Machine-learning estimates, not calculations

* bulk 2H-MoS2, Cl_S-Sn_Mo complex: estimated HSE06 energy lowering upon pairing, Cl_S(+1) + Sn_Mo(-1) → Cl_S–Sn_Mo(0) 0.85 eV
* wurtzite AlN (P63mc), In on Al's site next to Y on Al's site: ML-HSE06 association energy for In_Al(0) + Y_Al(0) → In_Al–Y_Al(0) -0.09 eV
* TiO2 (I41/amd), migration of interstitial Bi, anatase, charge +5: ML-r2SCAN migration energy 1.97 eV
* InGaZnO4 (P2/m), substitutional Li on the In site with a single Sr atom replacing Ga as its nearest neighbour, an ordered alloy: ML-estimated HSE06 stabilization energy of the pair in Li_In(0) + Sr_Ga(+1) → Li_In–Sr_Ga(+1) 1.65 eV